Properties predicted by machine learning for known or invented materials

1. B2 Mg1 Mo6 O17 Sr2 (space group P1), temperature: 300: ML-r2SCAN isotopically pure average lattice thermal conductivity at 300 K (r2SCAN, BTE) 3 W m⁻¹ K⁻¹
2. Bi4 Ca3 Mg3 N8 (space group Pnna), at 300 kelvin: ML-r2SCAN kL (no isotope scattering) 2.4 W m⁻¹ K⁻¹
3. Al4 As3 P1 (space group P-43m): ML-r2SCAN+rVV10 isotopically pure average lattice thermal conductivity at 300 K (r2SCAN, BTE) 65 W m⁻¹ K⁻¹
4. CsTlCdSiTe4 (space group C2/c), temperature: 300: ML-r2SCAN isotopically pure average lattice thermal conductivity at 300 K (r2SCAN, BTE) 0.24 W m⁻¹ K⁻¹
5. LaCu3Te3 (space group R-3), at 300 K: ML-r2SCAN+rVV10 kL (no isotope scattering) 1.1 W m⁻¹ K⁻¹
6. Ag1 Ca1 In1 Se3 (space group Cm): ML-r2SCAN+rVV10 isotopically pure average lattice thermal conductivity at 300 K (r2SCAN, BTE) 0.7 W m⁻¹ K⁻¹
7. Ag3 Hf1 O17 P5 Sr1 (space group P-1): ML-r2SCAN isotopically pure average lattice thermal conductivity at 300 K (r2SCAN, BTE) 0.9 W m⁻¹ K⁻¹
8. O8 V2 Zn3 (space group C2/c): ML-r2SCAN isotopically pure average lattice thermal conductivity at 300 K (r2SCAN, BTE) 2.9 W m⁻¹ K⁻¹
9. CaCu2O3 (space group P63mc), temperature: 300: ML-r2SCAN isotopically pure average lattice thermal conductivity at 300 K (r2SCAN, BTE) 7 W m⁻¹ K⁻¹
10. Sr13Ta2P2Pt3O29 (space group C2), at 300 K: ML-r2SCAN kL (no isotope scattering) 1.0 W m⁻¹ K⁻¹
11. Ag1 Ga1 O4 Zn2 (space group Pmmm), at 300 kelvin: ML-r2SCAN kL (no isotope scattering) 10 W m⁻¹ K⁻¹
12. Ca3 Ge5 Hg2 O15 (space group C2/c), at 300 kelvin: ML-r2SCAN kL (no isotope scattering) 1.3 W m⁻¹ K⁻¹
13. Na8 O6 Sn1 (space group Pm), at 300 kelvin: ML-r2SCAN kL (no isotope scattering) 2.2 W m⁻¹ K⁻¹
14. Mg1 O4 Sc2 (space group P4_122), at 300 kelvin: ML-r2SCAN kL (no isotope scattering) 18 W m⁻¹ K⁻¹
15. O3 Tm1 V1 (space group Pnma), at 300 kelvin: ML-r2SCAN+U kL (no isotope scattering) 6 W m⁻¹ K⁻¹
16. B2 Cu1 Ge1 La2 S8 (space group Cc), at 300 kelvin: ML-r2SCAN kL (no isotope scattering) 1.1 W m⁻¹ K⁻¹